| Compound | Symmetry | System | Theory | Remark | Result |
|---|---|---|---|---|---|
| hexagonal GaN(0001)A with a cubic LaTe(100) overlayer | - | - | ML-r2SCAN+rVV10 | this method failed a lab check | work of separation 2.1 J/m² |
| cubic Rb2Te(111) with a face-centered cubic Ag(100) overlayer | - | - | ML-r2SCAN+rVV10 | this method failed a lab check | work of separation 0.4 J/m² |
| CaErTe2 | R-3m, rhombohedral | - | ML-r2SCAN+rVV10 | - | bulk modulus 55 GPa |
| CoOs in contact with ZrO2 | - | - | ML-r²SCAN | a learned potential made the glass; this method failed a lab check | effective work function 4.5 eV |
| Dy15Ga9P10Pd6 | Cmm2, orthorhombic | - | ML-r²SCAN | 4f levels left out | estimated band gap 0.0 eV |
| amorphous Fe34P58Zr8 | - | - | ML-r²SCAN | a learned potential made the glass | density 5.5 g/cm³ |
| amorphous Y0.62Sc0.38O1.091N0.273 | - | - | ML-r2SCAN+rVV10 | a learned potential made the glass | formation energy -3.3 eV/atom |
| Sc14Hf15N30 | P-3m1, trigonal | - | ML-r²SCAN | - | phonon-limited resistivity at 300 K 20 μΩ cm |
| TiNb5Fe5PtW3(001) surface | P4mm, tetragonal | - | ML-r²SCAN | - | surface energy 2.4 J/m2 |
| RbLiThCl3F3 | P-31c | - | ML-r2SCAN+rVV10 | - | mean electron mass 26 m_e |
| ScPt4In(110) surface | F-43m, cubic | - | ML-r²SCAN | - | surface energy 1.3 J/m2 |
| Ir alloyed with Ti (T = 400 K) | - | - | ML-r²SCAN | - | free energy of segregation to grain boundaries -0.2 eV |
| AgTaO3 | R-3c | N on O's site | ML-r2SCAN with HSE06 band edges | further charges may be stable | transition level above valence band (+1/0) 1.0 eV |
| Fm-3m RbH(100) on I4/mcm AgAuF4(100) | - | - | ML-r2SCAN+rVV10 with HSE06 band edges | - | valence offset (film less substrate) 1.2 eV |
| amorphous Al0.67Si0.21Sr0.12O1.303N0.161 | - | - | ML-r2SCAN+rVV10 | a learned potential made the glass | Young's modulus 120 GPa |
| Al2Zr5N8 | P-3m1 | - | ML-r²SCAN | - | bulk modulus 211 GPa |